Estimates, from a fitted model

# ML-estimated C_33 [GPa]; ML-estimated Debye temperature [K]
Ti0.97Zr0.03B1.97 (P6/mmm): 446 1200
molybdenum monocarbide: 818 760
Nb0.05Ti0.95: 172 360
LuNi2Ga2C: 220 300
Co0.2Fe0.8Cl2: 35.2 220
Gd2GeCl2: 42.5 230
Be2GeTe4 (R-3): 71 230
Rb7PrZr3F22: 52 250